A fitted model's guesses for real and hypothetical materials

interface between MoAl5 and O-terminated diamond(001) | ML-DFT (r2SCAN) | interfacial energy σ: -4.03 J m⁻²